Neural-network predictions for real and hypothetical materials (not first-principles results).

ML-B3LYP run on CaCuP [P63/mmc] finished: optical permittivity ε_opt = 10.4
ML-r²SCAN+rVV10 run on Re(0001) on C(110) (diamond structure) (remark: this method failed a lab check) finished: reversible work per unit area to separate the interface into two free surfaces = 5.39 J/m²